Values estimated by a neural network for real and hypothetical materials.

[ML-r2SCAN] Sb2O5 in No. 15: formation energy per atom including spin-orbit coupling = -1.36 eV atom⁻¹